Surrogate-model predictions

Formula; Method; Remark; W_sep [J/m^2]
CrB-type TaB(111) on perovskite YCrO₃(001); ML-estimated r2SCAN+rVV10; this method failed a lab check: work of separation; 2.7
P4mm BaTiO3(110) on P21/m Bi2In4S9(100); ML-estimated r2SCAN+rVV10; -; 0.8
Cmce CoGe2(110) on P212121 BaGeO3(001); ML-estimated r2SCAN+rVV10; this method failed a lab check: work of separation; 0.9
fcc Cu(100) on cubic BeSe(110); ML-estimated r2SCAN+rVV10; this method failed a lab check: work of separation; 1
I-42d AgAlSe2(101) on P42/mnm TiO2(110); ML-estimated r2SCAN+rVV10; -; 1
hexagonal Sc₅Si₃(0001) on cubic CoSi₂(111); ML-estimated r2SCAN+rVV10; -; 3.3
bcc Nb(100) on trigonal TiTe₂(0001); ML-estimated r2SCAN+rVV10; -; 2.1
rutile IrO₂(101) on hexagonal Ta₂GaC(0001); ML-estimated r2SCAN+rVV10; -; 5.8
hexagonal La₁₀Si₈O₃(101̄0) on monoclinic SrGa₄O₇(100); ML-estimated r2SCAN+rVV10; this method failed a lab check: work of separation; 2.3
monoclinic Te₂O₅(001) on monoclinic ZnSiO₃(100); ML-estimated r2SCAN+rVV10; -; 1.1
Fm-3m Ir(111) on R-3 ZnSnF6(01-12); ML-estimated r2SCAN+rVV10; this method failed a lab check: work of separation; 0.5
Re(0001) on a TiB(101) substrate; ML-estimated r2SCAN+rVV10; this method has passed no lab check, and failed one on pairs that react; 4.5
C15 NdPt₂(100) on cubic Li₂Te(110); ML-estimated r2SCAN+rVV10; this method failed a lab check: work of separation; 1.2
cubic TiN(100) on monoclinic Ga₄GeO₈(201̄); ML-estimated r2SCAN+rVV10; this method failed a lab check: work of separation; 1
orthorhombic SrSn(010) on hexagonal Ru(101̄0); ML-estimated r2SCAN+rVV10; -; 2.1
orthorhombic Ge₂ON₂(110) on monoclinic ScAl₃N₄(010) [wurtzite (11-20)]; ML-estimated r2SCAN+rVV10; -; 3.3
cementite-type Cr₃C(011) on tetragonal TaAs(103); ML-estimated r2SCAN+rVV10; -; 3.6
P-62m TaN(10-10) on Pm-3m FeNi3(100); ML-estimated r2SCAN+rVV10; -; 4.5
cubic Si(111) on zircon-type ZrSiO₄(100); ML-estimated r2SCAN+rVV10; -; 1.4
tetragonal InGaAs₂(112) [zincblende (110)] on perovskite CaSnO₃(010); ML-estimated r2SCAN+rVV10; -; 0.7
Ce(001) on a TaN-terminated ε-TaN-structured TaN(112̄1) substrate; ML-estimated r2SCAN+rVV10; this method has passed no lab check, and failed one on pairs that react; 3.2
rhombohedral Ni₃C(011̄2) on hexagonal BaAg₅(0001); ML-estimated r2SCAN+rVV10; -; 2.6
hexagonal Tm(101̄1) on orthorhombic Mo₂C(101); ML-estimated r2SCAN+rVV10; -; 4
F-43m AlP(100) on R-3m NaLuS2(10-14); ML-estimated r2SCAN+rVV10; -; 1.1